Values estimated by a neural network for materials that may not exist (not calculations)

We ran ML-r2SCAN with HSE06 band edges on the LaIr₂/AlAs(110) metal-semiconductor junction (remark: this method failed a lab check) and found that its electron barrier is 0.79 eV. When Ba₂YMoO₆ (space group #225) is calculated with ML-HSE06 hybrid DFT, the predicted band gap is 0.99 eV. We ran ML-vdW-DF3-opt2 on RbCa(NH)(NH₂) (space group #11) and found that its predicted band gap is 1.50 eV. When a (1̄11)-oriented surface of C₂₄H₂₆Cd₂N₄O₁₀ (space group #2) (from the bulk band edges) is calculated with ML-HSE06 hybrid DFT, the ionization energy is 6.86 eV. We ran ML-r2SCAN meta-GGA on crystalline Pb3ZrC4 on amorphous ZrO2 with 4.5 O/nm² between them (remark: a learned potential made the glass) and found that its unrelaxed work of separation is 2.83 J/m². We ran ML-r2SCAN meta-GGA on LiAlCl4 (space group P21/c) (remark: without LO-TO splitting) and found that its highest zone-center phonon is 544 cm⁻¹. When BaLaMg₂ (space group #123) is calculated with ML-r2SCAN meta-GGA, the plasma frequency is 3.00 eV. We ran ML-HSE06 hybrid DFT on La3ScAl2O9 (space group P-3c1) and found that its predicted band gap is 5.47 eV. When Al replacing Te (Al_{Te}) in CdZn₄Te₄Se (space group #44) (in the growth that favours it most) is calculated with ML-r2SCAN+rVV10 with HSE06 band edges (remark: further charges may be stable), the formation energy with Fermi level in mid gap is 2.73 eV. When P₂S₇ (space group #14) is calculated with ML-r2SCAN meta-GGA, the predicted band gap is 2.39 eV. We ran ML-r2SCAN+U on GaGeMoO6 (space group P42nm) (remark: without LO-TO splitting) and found that its highest zone-center phonon is 833 cm⁻¹. We ran ML-r2SCAN meta-GGA on Ta₃Ir₁₂Si₂ (space group #38) and found that its bulk modulus is 328 GPa. We ran ML-r2SCAN meta-GGA on Ba2TiPO6 (space group P4/mmm) and found that its bulk modulus is 166 GPa. When a (1̄21)-oriented surface of Li₂VWO₆ (space group #1) is calculated with an ML model of the study of adsorption in HSE06 (starting from r2SCAN's structures), the adsorption energy of CO by HSE06 is -0.37 eV. We ran ML-r2SCAN meta-GGA on the (101) surface of ScZrAu4 (space group P4/mmm) and found that its surface energy is 1.60 J/m². We ran ML-r2SCAN meta-GGA on a neutral Ge vacancy (V_{Ge}) in Sc₃CoIn₃Ge₂ (space group #189) (Ge-rich) and found that its formation energy is 1.67 eV.